Estimated by a model fitted to DFT

Q: What does ML-predicted r2SCAN+rVV10 give for zirconium trialuminide (001) with a vanadium dihydride (110) overlayer?
A: The work of separation per unit area is 2.7 J m⁻².

Q: What does ML-predicted r2SCAN+rVV10 give for tungsten disilicide (110) with a zirconium carbide (100) overlayer?
A: The work of separation per unit area is 2.7 J m⁻².

Q: What does ML-predicted r2SCAN+rVV10 give for Ba$_3$SnO(110) with a NbIr$_3$(100) overlayer?
A: The work of separation per unit area is 2.2 J m⁻².

Task: estimate the ML-predicted r2SCAN+rVV10 result for lithium iodide (110) with a scandium trialuminide (110) overlayer (remark: this method failed a lab check: work of separation).
Answer: work of separation per unit area 0.8 J m⁻²

Task: estimate the ML-predicted r2SCAN+rVV10 result for scandium(0001) on calcium fluoride (111) (remark: this method failed a lab check: a work of adhesion's change between two substrates).
Answer: interface separation energy 0.8 J m⁻²

Task: estimate the ML-predicted r2SCAN+rVV10 result for P42/mnm V8N(100) on P4/nmm PaAs2(001).
Answer: work of separation per unit area 3.6 J m⁻²

Task: estimate the ML-predicted r2SCAN+rVV10 result for Sc$_3$InN(110) with a LaNi$_2$(111) overlayer.
Answer: work of separation per unit area 2.6 J m⁻²

Q: What does ML-predicted r2SCAN+rVV10 give for PtTe(0001) with a lanthanum bismuthide (100) overlayer?
A: The work of separation per unit area is 0.8 J m⁻².

Task: estimate the ML-predicted r2SCAN+rVV10 result for KErS$_2$(0001) with a hexagonal cadmium sulfide (10-10) overlayer.
Answer: work of separation per unit area 0.4 J m⁻²

Q: What does ML-predicted r2SCAN+rVV10 give for P-1 HfZrO4(001) [baddeleyite (001)] on P4/mbm KAlF4(001)?
A: The work of separation per unit area is 0.3 J m⁻².

Q: What does ML-predicted r2SCAN+rVV10 give for lanthanum oxychloride (001) with an indium phosphide (100) overlayer?
A: The work of separation per unit area is 0.6 J m⁻².

Task: estimate the ML-predicted r2SCAN+rVV10 result for cadmium metaarsenate (10-10) with a rhodium silicide (100) overlayer (remark: this method failed a lab check: work of separation).
Answer: work of separation per unit area 2.8 J m⁻²

Q: What does ML-predicted r2SCAN+rVV10 give for platinum diselenide (0001) with a ruthenium diboride (001) overlayer?
A: The work of separation per unit area is 1.4 J m⁻².

Q: What does ML-predicted r2SCAN+rVV10 give for barium(110) on β-gallia-type alumina(100) (remark: this method failed a lab check: a work of adhesion's change between two substrates)?
A: The interface separation energy is 0.5 J m⁻².

Task: estimate the ML-predicted r2SCAN+rVV10 result for FeNi(100) with a tantalum nitride (10-11) (P-62m) overlayer.
Answer: work of separation per unit area 3.3 J m⁻²

Q: What does ML-predicted r2SCAN+rVV10 give for potassium peroxide (111) with a SrHg(100) overlayer (remark: this method failed a lab check: work of separation)?
A: The work of separation per unit area is 0.4 J m⁻².

Q: What does ML-predicted r2SCAN+rVV10 give for CuAu$_3$(111) with a titanium aluminide (101) overlayer?
A: The work of separation per unit area is 3.5 J m⁻².

Task: estimate the ML-predicted r2SCAN+rVV10 result for Ti$_3$O(10-10) with a VIr$_3$(111) overlayer.
Answer: work of separation per unit area 4.7 J m⁻²

Task: estimate the ML-predicted r2SCAN+rVV10 result for scandium trialuminide (100) with a HoRh(100) overlayer.
Answer: work of separation per unit area 4.1 J m⁻²

Task: estimate the ML-predicted r2SCAN+rVV10 result for strontium fluoride (111) with a V$_3$Sb(100) overlayer (remark: this method failed a lab check: work of separation).
Answer: work of separation per unit area 0.8 J m⁻²

Task: estimate the ML-predicted r2SCAN+rVV10 result for lutetium phosphate (110) with a tantalum nitride (10-11) (P-6m2) overlayer (remark: this method failed a lab check: work of separation).
Answer: work of separation per unit area 1.6 J m⁻²

Task: estimate the ML-predicted r2SCAN+rVV10 result for R-3m B6O(0001) on F-43m BN(111)B.
Answer: work of separation per unit area 4.4 J m⁻²

Task: estimate the ML-predicted r2SCAN+rVV10 result for SmSF(001) with a Cu$_2$CdSiTe$_4$(001) overlayer.
Answer: work of separation per unit area 0.4 J m⁻²

Task: estimate the ML-predicted r2SCAN+rVV10 result for silica(101) (P4$_1$2$_1$2) with an iridium(111) overlayer (remark: this method failed a lab check: work of separation).
Answer: work of separation per unit area 2.2 J m⁻²

Task: estimate the ML-predicted r2SCAN+rVV10 result for zinc selenide (110) with a Pt$_3$Si(11-1) overlayer (remark: this method failed a lab check: work of separation).
Answer: work of separation per unit area 1.2 J m⁻²

Task: estimate the ML-predicted r2SCAN+rVV10 result for Cmcm YGe3(010) on Cmcm ZrGe2(010).
Answer: work of separation per unit area 3.7 J m⁻²

Task: estimate the ML-predicted r2SCAN+rVV10 result for dirhodium phosphide (100) with a Sr$_2$Ru$_3$O$_{10}$(10-1) overlayer.
Answer: work of separation per unit area 2.9 J m⁻²

Q: What does ML-predicted r2SCAN+rVV10 give for C2/m CuAl(11-2) on I-42m Cu2ZnGeSe4(101) (remark: this method failed a lab check: work of separation)?
A: The work of separation per unit area is 1.6 J m⁻².

Q: What does ML-predicted r2SCAN+rVV10 give for SnF$_3$(100) with a ThGe(100) overlayer (remark: this method failed a lab check: work of separation)?
A: The work of separation per unit area is 1.7 J m⁻².

Q: What does ML-predicted r2SCAN+rVV10 give for ruthenium monosilicide (110) with a Sr$_2$PdO$_3$(001) overlayer?
A: The work of separation per unit area is 1 J m⁻².

Q: What does ML-predicted r2SCAN+rVV10 give for barium sulfide (100) with an aluminum tantalate (010) overlayer?
A: The work of separation per unit area is 1.4 J m⁻².

Task: estimate the ML-predicted r2SCAN+rVV10 result for nickel(111) on tantalum pentoxide (100) (remark: this method failed a lab check: a work of adhesion's change between two substrates).
Answer: interface separation energy 1.2 J m⁻²